Estimates for ideal, clean interfaces

According to ML-predicted r²SCAN+rVV10, V(110) covered by V₆Si₅(011) has a work of separation of 4.42 J/m².

According to ML-predicted r²SCAN+rVV10, Cu₃Au(111) on a Zr-terminated CaZrO₃(010) substrate (remark: this method failed a lab check: a work of adhesion's change between two substrates) has a work of separation of 1.16 J/m².

At the ML-predicted r²SCAN+rVV10 level, I4/mcm Ir3Si(110) on Fm-3m CaF2(110) (remark: this method failed a lab check: work of separation) shows a work of separation of 0.71 J/m².

At the ML-predicted r²SCAN+rVV10 level, LaNi₂(111) covered by ZrGe₂(010) shows a work of separation of 2.81 J/m².